Surrogate-model predictions

estimated HSE06 predicts that F on O's site next to Mg on Zr's site in HfZrO4 in Pc (an ordered alloy) (remark: shallow levels aren't counted) has a (1−/3−) CTL above the VBM of 5.56 eV. ML-estimated HSE06 predicts that S on N's site next to interstitial Be in beta-Si3N4 in P63/m (remark: shallow levels aren't counted) has a (1+/1−) CTL above the VBM of 4.15 eV. ML-HSE06 gives Al replacing Mg complexed with Cu at an interstitial site in magnesia (remark: shallow levels aren't counted) a (2+/0) CTL above the VBM of 5.28 eV. ML-HSE06 gives C replacing Y complexed with F replacing O in C-type yttrium(III) oxide (remark: shallow levels aren't counted) a (3+/2+) CTL above the VBM of 0.42 eV. ML-estimated HSE06 predicts that Lu on Hf's site next to Zr on Hf's site in HfO2 in Pca21 (remark: shallow levels aren't counted) has a (1+/0) CTL above the VBM of 0.46 eV. ML-predicted HSE06 predicts that Fe replacing Ti complexed with Si replacing Ti in anatase titania (remark: shallow levels aren't counted) has a (1+/0) CTL above the VBM of 1.14 eV. surrogate HSE06 gives Fe replacing Al complexed with Ti replacing Al in α-aluminium oxide (remark: shallow levels aren't counted) a (2+/1+) CTL above the VBM of 0.69 eV. surrogate HSE06 gives Cu replacing In complexed with K at an interstitial site in indium(III) phosphide (remark: shallow levels aren't counted) a (0/1−) CTL above the VBM of 0.15 eV.